Neural-network predictions for possibly hypothetical materials.

## Ba4O6Tc (space group R-3c, rhombohedral)
ML-r²SCAN and HSE06 results
C33: 165 GPa

## CuMn5Ru4 (space group R32, rhombohedral)
ML-r2SCAN meta-GGA results
C33: 287 GPa

## CaGa2Pd2Ti (space group P-3m1, trigonal)
ML-r2SCAN meta-GGA results
C33: 91 GPa

## Na17O16Sc5 (space group Cm, monoclinic)
ML-r²SCAN+U results
C33: 99 GPa

## AgCl14Dy2H2Pu (space group P-1, triclinic)
ML-r²SCAN+rVV10 results
C33: 26 GPa

## H2O6SeTh (space group Pnma, orthorhombic)
ML-r2SCAN meta-GGA results
C33: 80 GPa

## Pd4PtZn (space group C2/m, monoclinic)
ML-r2SCAN meta-GGA results
C33: 272 GPa

## DyHf3ReW3 (space group Imm2, orthorhombic)
ML-r2SCAN meta-GGA results
C33: 265 GPa

## Cd4MgTe5 (space group R3m, rhombohedral)
ML-r²SCAN+rVV10 and r²SCAN results
C33: 69 GPa

## Ag14Ga3Ni12Si7 (space group I-42m, tetragonal)
ML-r2SCAN meta-GGA results
C33: 176 GPa

## C3Li4Na2O9 (space group C2/c, monoclinic)
ML-r2SCAN meta-GGA results
C33: 91 GPa

## Hf4RhS8 (space group C2/m, monoclinic)
ML-r2SCAN meta-GGA results
C33: 124 GPa